According to ML-r²SCAN+rVV10, Ce(001) bonded to rock salt-structured ZrC(001) (remark: this method failed a lab check) has a work of separation of 2.36 J/m². At the ML-r²SCAN+rVV10 level, Sr(001) on Ru-ended RuSi(111) (caesium chloride structure) (remark: this method failed a lab check) shows a work of separation of 2.11 J/m². According to ML-r²SCAN+rVV10, Rh(111) bonded to tugarinovite-structured WO2(100) (remark: this method failed a lab check) has a work of separation of 2.28 J/m². At the ML-r²SCAN+rVV10 level, TiN(001) bonded to scheelite-structured SrMoO4(112) (remark: this method failed a lab check) shows a work of separation of 0.90 J/m². According to ML-r²SCAN+rVV10, Li(110) bonded to Zr-terminated orthorhombic perovskite-structured CaZrO3(010) (remark: this method failed a lab check) has a work of separation of 1.27 J/m². At the ML-r²SCAN+rVV10 level, Ca(001) bonded to baryte-structured BaSO4(100) (remark: this method failed a lab check) shows a work of separation of 0.61 J/m². According to ML-r²SCAN+rVV10, Na(110) bonded to wolframite-structured InTaO4(010) (remark: this method failed a lab check) has a work of separation of 1.29 J/m². According to ML-r²SCAN+rVV10, AgMg(110) bonded to rutile-structured SnO2(110) (remark: this method failed a lab check) has a work of separation of 1.92 J/m². At the ML-r²SCAN+rVV10 level, Os(0001) bonded to rock salt-structured TaC(110) (remark: this method failed a lab check) shows a work of separation of 5.26 J/m². At the ML-r²SCAN+rVV10 level, CuZn(110) on NaF(001) (rock salt structure) (remark: this method failed a lab check) shows a work of separation of 0.32 J/m². According to ML-r²SCAN+rVV10, Ru(0001) on Si-ended Mo5Si3(110) (W5Si3 structure) (remark: this method failed a lab check) has a work of separation of 4.41 J/m². At the ML-r²SCAN+rVV10 level, CuPd(110) bonded to CrB-structured NbB(010) (remark: this method failed a lab check) shows a work of separation of 4.23 J/m².